Estimates for ideal, clean interfaces

P-31c Ti6O(10-10) on Fm-3m Cu(100) by ML-r2SCAN+rVV10 -> separation work 3.6 J/m^2
P$\bar{6}$2m TaN(10$\bar{1}$0)/C2/m CuAl(11$\bar{2}$) by ML-r2SCAN+rVV10 -> separation work 3.4 J/m^2
CuAu(101) on BeO(11−20) (wurtzite structure) by ML-r2SCAN+rVV10 (remark: this method failed a lab check: a work of adhesion's change between two substrates) -> ideal work of separation (W$_{sep}$) 0.7 J/m^2
Pnnm Pd$_{2}$B(101)/P$\bar{4}$2$_{1}$c Pd$_{4}$S(100) by ML-r2SCAN+rVV10 -> separation work 3.8 J/m^2
Pm-3m TbMg(100) on P63mc BeO(10-10) by ML-r2SCAN+rVV10 (remark: this method failed a lab check: work of separation) -> separation work 1.4 J/m^2
P6$_{3}$/mmc Dy(10$\bar{1}$0)/I$\bar{4}$2m Zr$_{3}$GeO$_{8}$(001) by ML-r2SCAN+rVV10 (remark: this method failed a lab check: work of separation) -> separation work 3.2 J/m^2
LiCoO2 (10-14)/SrO (100) interface by ML-r2SCAN+rVV10 -> separation work 0.9 J/m^2
Fm$\bar{3}$m Pb(110)/P$\bar{6}$m2 WC(10$\bar{1}$0) by ML-r2SCAN+rVV10 -> separation work 1.6 J/m^2
I4$_{1}$/amd YSi$_{2}$(001)/Pm$\bar{3}$m TiTc(100) by ML-r2SCAN+rVV10 -> separation work 4.7 J/m^2
P4/mmm FePd(101)/Fm$\bar{3}$m Pt(111) by ML-r2SCAN+rVV10 -> separation work 4.2 J/m^2
P$\bar{3}$m1 HfTe$_{2}$(0001)/I4/m Ti$_{4}$O$_{5}$(101) by ML-r2SCAN+rVV10 -> separation work 1.5 J/m^2
Fd-3m Ti2C(100) on P-3m1 Zr5Te6(10-11) by ML-r2SCAN+rVV10 -> separation work 1.7 J/m^2